Machine-learning estimates, not calculations

Calculations on Co(0001) on Ta-ended Ta2N(10−11) (ε-Fe2N structure) with surrogate r²SCAN+rVV10 (remark: this method has passed no lab check, and failed one on pairs that react) yield a work of separation of 4.65 J/m2.
With surrogate r²SCAN+rVV10, we obtain for I4/mcm CsN3(112) on P-3m1 Hf2N2S(0001) a work of separation of 0.66 J/m2.
Calculations on Fm-3m Pt (110)/Cmcm TlI (010) with surrogate r²SCAN+rVV10 (remark: this method failed a lab check: work of separation) yield a work of separation of 1.3 J/m2.
Calculations on C2/m TaTe2(20-1) on P-3m1 La2O2S(0001) with surrogate r²SCAN+rVV10 (remark: this method failed a lab check: work of separation) yield a work of separation of 0.43 J/m2.
Calculations on P63/mcm Hf5Ge3 (10-10)/Pca21 CoAsS (010) with surrogate r²SCAN+rVV10 (remark: this method failed a lab check: work of separation) yield a work of separation of 3.12 J/m2.
Calculations on Fm-3m Co2FeAl (100)/Fm-3m Rb2S (111) with surrogate r²SCAN+rVV10 (remark: this method failed a lab check: work of separation) yield a work of separation of 0.25 J/m2.
With surrogate r²SCAN+rVV10, we obtain for C2/c LaNbO4 (010)/Pna21 CdP2 (100) a work of separation of 0.39 J/m2.
Calculations on Cmce Ga (111)/Fm-3m NiO (100) with surrogate r²SCAN+rVV10 (remark: this method failed a lab check: work of separation) yield a work of separation of 0.94 J/m2.
With surrogate r²SCAN+rVV10, we obtain for P-3m1 CaCd2Sb2 (0001)/Fm-3m PbF2 (111) a work of separation of 0.42 J/m2.
With surrogate r²SCAN+rVV10, we obtain for I4/mcm Hf2Ge (112)/P63/mmc Pt2B (0001) a work of separation of 4 J/m2.
Calculations on Pm-3m CoGa (110)/R-3m KNdS2 (0001) with surrogate r²SCAN+rVV10 (remark: this method failed a lab check: work of separation) yield a work of separation of 0.41 J/m2.
With surrogate r²SCAN+rVV10, we obtain for R-3 Ba2BiSbO6 (11-20)/P-4m2 InGaAs2 (100) [zincblende (110)] a work of separation of 0.94 J/m2.
Calculations on Imm2 SrSi6N8 (100)/P-31m Li2ZrF6 (10-10) with surrogate r²SCAN+rVV10 yield a work of separation of 1.6 J/m2.
Calculations on Pm-3m TiRe (100)/Pnma Sr2Si (001) with surrogate r²SCAN+rVV10 (remark: this method failed a lab check: work of separation) yield a work of separation of 2.67 J/m2.
With surrogate r²SCAN+rVV10, we obtain for I4/mmm Pt2Si(101) on Fm-3m Rb2PtCl6(100) (remark: this method failed a lab check: work of separation) a work of separation of 0.38 J/m2.
With surrogate r²SCAN+rVV10, we obtain for Ibam Ti6Ge5 (011)/R-3c Fe2O3 (10-11) (remark: this method failed a lab check: work of separation) a work of separation of 3.07 J/m2.